Estimated by a model fitted to DFT

| Formula | Theory | Remark | Work of separation (WoS) [J m-2] |
|---|---|---|---|
| Rh(111) on an Al$_2$O$_3$(100) (β-gallia structure) substrate | ML-predicted r2SCAN+rVV10 | this method failed a lab check: a work of adhesion's change between two substrates | 0.79 |